Machine-learning estimates, not calculations

surrogate r2SCAN+rVV10 gives TaB₂(0001)/TiN(100) an interfacial work of separation of 2.89 J m-2. surrogate r2SCAN+rVV10 gives Ni₂Si(001)/Nb₃Ge(110) an interfacial work of separation of 4.49 J m-2. surrogate r2SCAN+rVV10 gives Fm-3m Al(111) on R-3 BaSnF6(10-10) (remark: this method failed a lab check: work of separation) an interfacial work of separation of 0.7 J m-2. surrogate r2SCAN+rVV10 predicts that Fm-3m Cu(100) on Cmcm VB(010) has an interfacial work of separation of 3.58 J m-2. surrogate r2SCAN+rVV10 gives MgAg(100)/WS₂(0001) (remark: this method failed a lab check: work of separation) an interfacial work of separation of 0.88 J m-2. surrogate r2SCAN+rVV10 gives KLaO₂(101̄4)/LaSeF(101̄0) an interfacial work of separation of 0.46 J m-2. surrogate r2SCAN+rVV10 predicts that cubic La₂O₃(110)/NdScO₃(100) has an interfacial work of separation of 1.55 J m-2. surrogate r2SCAN+rVV10 predicts that Na(110)/Li(100) has an interfacial work of separation of 0.66 J m-2. surrogate r2SCAN+rVV10 gives Re(101̄0)/Pb(111) an interfacial work of separation of 2.53 J m-2. surrogate r2SCAN+rVV10 predicts that CoAl(110) on Sc2O3(110) (bixbyite structure) (remark: this method failed a lab check: a work of adhesion's change between two substrates) has an interfacial work of separation of 1.16 J m-2. surrogate r2SCAN+rVV10 gives WN(101̄0)/Y₂C₃(100) an interfacial work of separation of 2.23 J m-2. surrogate r2SCAN+rVV10 gives Al(111)/SiTe₂(011̄1) an interfacial work of separation of 0.99 J m-2. surrogate r2SCAN+rVV10 gives TaSi₂(101̄0)/Nb₂O₅(001) (remark: this method failed a lab check: work of separation) an interfacial work of separation of 1.97 J m-2. surrogate r2SCAN+rVV10 predicts that hexagonal La(0001)/SrTl(111) has an interfacial work of separation of 1.59 J m-2. surrogate r2SCAN+rVV10 predicts that CoAl(110)/lithiophosphate-structured Li₃PO₄(010) (remark: this method failed a lab check: a work of adhesion's change between two substrates) has an interfacial work of separation of 0.52 J m-2. surrogate r2SCAN+rVV10 predicts that Nb₃Ge(111)/Ti(0001) has an interfacial work of separation of 4.05 J m-2.